Estimates, from a fitted model

Each compound, then its ML-estimated volume per atom [Å³]
LaSe3: 26
orthorhombic titanium mercury oxide Ti3HgO (Cmcm, #63): 14.5
PH3Br3: 21
SnO12C2N6Br6: 19.7
Ga4GeSe7: 25
Na2Se3C2: 23
Tb3GdCo5B2: 15.9
silver lead oxide Ag6PbO5: 15.3
Gd7BI12: 36
Rb2TlRhF6: 18.2
trigonal indium lutetium telluride InLu4Te7 (P-3m1, #164): 32
thallium niobium fluoride Tl2NbF6: 17.6
Sr2P2H10GeI2S11: 19.8
Sn2Ag8La2Te5Se6: 27
InGe2H4C4Cl3: 17.6
terbium lithium germanide TbLiGe2: 19.3
TiAs2S7: 23
ZrAl2H18C7: 10.0
hexagonal Bi0.02Sb0.98Os1.023 (P6_3/mmc, #194): 18.7
gold gadolinium germanide Au2GdGe: 19.7
Ba6Co5I15: 36
WBiSnKS6: 25
barium cesium gallium fluoride BaCsGa3F12: 14.6
cadmium iridium nitride CdIr3N: 13.5